Machine-learning estimates, not calculations

{"compound": "NiSi2(111)/Hf5Si3(0001) stack", "method": "surrogate r2SCAN+rVV10", "work of separation (WoS) [J m⁻²]": 3.33}